Estimates, from a fitted model

For each compound: ML-estimated bulk modulus [GPa]; ML-estimated volume per atom [Å³/atom]; ML-estimated Debye temperature [kelvin]; ML-estimated ΔH_f [eV per atom]
GdTe₂As₂ 46.3, 26.7, 205, -0.85
ZnPdS₃ 51, 19.06, 273, -0.52
Ba0.5Sr0.5Ti0.74Zr0.26O3 134, 12.87, 452, -3.48
SbPSe 30.0, 25.4, 211, -0.14
Sm2Sn1.9Mn0.1O7 199, 13.00, 498, -2.87
LaCO₃ 90, 12.94, 391, -2.78
Sm₃InO₆ 144, 15.04, 378, -3.32
Sr₃Ga₂F₁₂ 60, 13.53, 349, -3.66